formula, space group, case, theory, remark, result
HfO2 with a Mg3Bi overlayer, -, -, ML-r2SCAN, a learned potential made the glass; this method failed a lab check, WF_eff 3.24 eV
SrRh2Ge(010) slab, "Cmcm, orthorhombic", -, ML-r2SCAN, -, vacuum work function 2.34 eV
Ti3Au, "Pm-3n, cubic", -, ML-r2SCAN, -, formation energy per atom -0.39 eV per atom
Ca0.5Pb0.5HfO3–SrZr0.5Hf0.5O3 heterointerface on SrTiO3(001), -, -, an ML model of a dielectric-dependent hybrid+SOC, this method failed a lab check, valence-band offset (Ca0.5Pb0.5HfO3 minus SrZr0.5Hf0.5O3) 1.60 eV
Hf7ZrCdGe7Cl48, "P21, monoclinic", -, ML-r²SCAN+U+rVV10, -, hole mass 7.7 mₑ
Si–ZnSeTe (18.75% Te) heterointerface on GaAs(001), -, -, ML-HSE06+SOC, this method failed a lab check, conduction-band offset (ZnSe0.8125Te0.1875 minus Si) 0.63 eV
AlBS3, Cmc21, "(310) surface, from the bulk band edges", ML-r2SCAN, -, ionization energy 6.59 eV
Cu2InGaF4, "I-4, tetragonal", -, ML-r²SCAN and r²SCAN+rVV10, -, εs 21.7
Mg3ZnPtO6, "R-3c, rhombohedral", -, ML-r2SCAN, -, average linear thermal expansion coefficient at 300 K 11.4 ppm/K
amorphous Ge37As21Sb11Te31, -, -, ML-HSE06, a learned potential made the glass, estimated bandgap without tail states 1.28 eV
BL PdPS, -, -, ML-r²SCAN+rVV10, this method failed a lab check, work of separation 0.440 J/m2
BaZrN2(001) covered by YScO3(110), -, -, ML-r²SCAN+rVV10, this method failed a lab check, work of separation 1.33 J/m2
Li4CaCr3O12, P2/m, -, ML-r2SCAN, -, K0 48.4 GPa
Ba6Bi2Te3As2P2, "C2/c, monoclinic", -, ML-HSE06, -, high-frequency dielectric constant 8.9
BaF2(110) covered by CaWO4(101), -, -, ML-r²SCAN+rVV10, this method failed a lab check, work of separation 0.79 J/m2
SrSiN2, "R-3m, rhombohedral", "N_i, growth conditions giving the lowest defect formation energy", ML-r²SCAN with HSE06 band edges, further charges may be stable, defect formation energy E^f for a mid-gap Fermi level 2.93 eV
InSb(110) covered by Ge(111), -, -, ML-r²SCAN+rVV10, this method failed a lab check, work of separation 1.24 J/m2
CuPtPS2, "Cmc21, orthorhombic", -, ML-r2SCAN, -, hole mass 0.52 mₑ
IN2ClO4, Pca21, "(010) surface, from the bulk band edges", ML-HSE06, -, ionization energy 8.31 eV
HfZnGa6(110) slab, "P4/mmm, tetragonal", -, ML-r2SCAN, -, O adsorption energy (r2SCAN) -0.87 eV
SnSi2O5, "P21/c, monoclinic", -, ML-r²SCAN+rVV10, without LO-TO splitting, highest Γ-point phonon frequency 1169 cm-1
RbCa2YTe4(010) slab, "P21/c, monoclinic", -, ML-r²SCAN+rVV10, -, ionization energy 4.61 eV
HfPt3Al, "C2/m, monoclinic", -, ML-r2SCAN, -, K0 208 GPa
Ba3MgPu2O9, P-3m1, at 300 K, ML-r²SCAN+U, -, κL (isotopically pure) 4.2 W/(m·K)